Learned estimates of DFT results for materials that may not exist (not simulated directly)

ML-r²SCAN with HSE06's shift predicts that Al₁₄.₈Ta₁₁.₁Zr₆.₁P₁.₇O₆₆.₃ glass (remark: a learned potential made the glass; this method failed a lab check) has a predicted Tauc band gap of 5.0 eV. ML-r²SCAN with HSE06's shift predicts that Al₂₅.₉Si₈.₉Na₅.₇O₅₉.₅ glass (remark: a learned potential made the glass; this method failed a lab check) has a predicted Tauc band gap of 5.7 eV. ML-r²SCAN with HSE06's shift predicts that Si₂₉.₃Zr₂.₄Al₂O₆₆.₃ glass (remark: a learned potential made the glass; this method failed a lab check) has a predicted Tauc band gap of 6.2 eV. ML-r²SCAN with HSE06's shift gives SiSbTeS glass (atomic ratio Si:Sb:Te:S = 2:17:62:19) (remark: a learned potential made the glass; this method failed a lab check) a predicted Tauc band gap of 0.7 eV. ML-r²SCAN with HSE06's shift gives Si–Ta–O–N glass (29.6 at.% Si, 8.3 at.% Ta, 26.1 at.% O and 36 at.% N) (remark: a learned potential made the glass; this method failed a lab check) a predicted Tauc band gap of 3.6 eV. ML-r²SCAN with HSE06's shift predicts that amorphous B47Si33Al20 oxynitride with 32% N (remark: a learned potential made the glass; this method failed a lab check) has a predicted Tauc band gap of 5.4 eV. ML-r²SCAN with HSE06's shift predicts that Zn₂₅.₄W₁₀Si₃.₁O₆₁.₅ glass (remark: a learned potential made the glass; this method failed a lab check) has a predicted Tauc band gap of 4.0 eV. ML-r²SCAN with HSE06's shift gives Si–B–O–N glass (37 at.% Si, 4.1 at.% B, 16.5 at.% O and 42.4 at.% N) (remark: a learned potential made the glass; this method failed a lab check) a predicted Tauc band gap of 4.7 eV.